Surrogate-model predictions

B substituting for Hf immediately neighbouring Fe at a site normally held by Hf in monoclinic HfO2 [P21/c] was studied in ML-estimated HSE06 (remark: shallow levels aren't counted), where its +1/0 level, VBM-referenced equals 0.77 eV.